Machine-learning estimates, not calculations

[ML-predicted HSE06] monoclinic HfO2, complex of a Ba_Hf substitution and a Si atom occupying an O site: binding energy (Fermi level at the host's own trapped hole's level) = 1.92 eV
[ML-predicted HSE06] α-Al2O3, As_Al-Mg_Al complex: binding energy (positive if they attract) (As_Al(0) + Mg_Al(-1) → As_Al–Mg_Al(-1)) = 0.1 eV
[ML-HSE06] SiC, Ru atom at an interstitial site carrying total charge +3, 4H: kinetic barrier to long-range diffusion = 3.1 eV
[ML-estimated HSE06] diamond cubic Si in Fd-3m, first-neighbour pair formed by S substituting for Si and the Mn interstitial (remark: shallow levels aren't counted): +2/+1 ionization level above the VBM = 0.12 eV